Estimates from a network trained on simulations for possibly hypothetical materials (not simulated directly)

[ML-HSE06 + spin-orbit coupling] interface of InAs0.1875P0.8125 with In0.875Ga0.125As0.875Sb0.125, strained to AlAs0.375Sb0.625 (001) (remark: this method failed a lab check): conduction band offset Ec(In0.875Ga0.125As0.875Sb0.125) − Ec(InAs0.1875P0.8125) = -0.4 eV
[ML-HSE06 + spin-orbit coupling] Ge/Si0.71875Ge0.28125 on Si0.5Ge0.5(001) (remark: this method failed a lab check): conduction band offset Ec(Si0.71875Ge0.28125) − Ec(Ge) = -0.4 eV
[ML-HSE06 + spin-orbit coupling] interface of In0.5Ga0.5P with In0.5Ga0.5As0.875P0.125, strained to GaAs (001) (remark: this method failed a lab check): conduction band offset Ec(In0.5Ga0.5As0.875P0.125) − Ec(In0.5Ga0.5P) = -0.5 eV
[ML-HSE06 + spin-orbit coupling] Ge0.875Sn0.125/AlAs0.3125P0.6875 on Si0.75Ge0.25(110) (remark: this method failed a lab check): conduction band offset Ec(AlAs0.3125P0.6875) − Ec(Ge0.875Sn0.125) = 0.1 eV